Surrogate-model predictions

At the surrogate HSE06 level, the Ba_Si-In_Si pair in beta-Si3N4 [P63/m] shows a fixed-charge binding energy for Ba_Si(+1) + In_Si(0) → Ba_Si–In_Si(+1) of 0.97 eV.
At the ML-HSE06 level, As occupying one Si site immediately neighbouring the S-on-C substitution in 4H-SiC shows a reaction energy gain for As_Si(+1) + S_C(+2) → As_Si–S_C(+3) of -1.49 eV.